Machine-learning estimates, not calculations

With ML-predicted r²SCAN+rVV10, we obtain for cubic Mo(110) grown on orthorhombic PbBr2(100) (remark: this method failed a lab check: work of separation) an interface separation energy of 1.34 J/m2.
With ML-predicted r²SCAN+rVV10, we obtain for Fm-3m CsF(110) on P63mc AlN(10-10) an interface separation energy of 1.12 J/m2.
With ML-predicted r²SCAN+rVV10, we obtain for cubic Fe(110) grown on orthorhombic BaTiO3(100) (remark: this method failed a lab check: work of separation) an interface separation energy of 1.99 J/m2.
With ML-predicted r²SCAN+rVV10, we obtain for hexagonal BaAg5(0001) grown on rhombohedral B13C2(01-12) an interface separation energy of 2.46 J/m2.